# Output of a DFT surrogate for known or invented materials

When Cu3As4O6F6 (Cm) is calculated with ML-r2SCAN meta-GGA, the estimated smallest direct gap is 1.29 eV.
When SrSnTiO<sub>5</sub> (C2/c) is calculated with ML-HSE06 hybrid DFT, the estimated smallest direct gap is 4.72 eV.